ML estimates for materials that may not exist.

| crystal | method | result |
|---|---|---|
| InN(11$\bar{2}$0) on Ba$_2$PdF$_6$(100) | ML-r2SCAN+rVV10 with HSE06 band edges | valence band discontinuity ΔE$_v$ (positive if higher in InN) 1.8 eV |
| CaP(10$\bar{1}$0) on InAs(110) | ML-r2SCAN+rVV10 with HSE06 band edges | valence band discontinuity ΔE$_v$ (positive if higher in CaP) 0.3 eV |
| NaCl(110) on Cu$_2$ZnSiTe$_4$(110), fit 2 | ML-r2SCAN+rVV10 with HSE06 band edges | valence band discontinuity ΔE$_v$ (positive if higher in NaCl) -3.5 eV |
| MgGeAs$_2$(110) on ScNiBi(110) | ML-r2SCAN+rVV10 with HSE06 band edges | valence band discontinuity ΔE$_v$ (positive if higher in MgGeAs$_2$) -1.0 eV |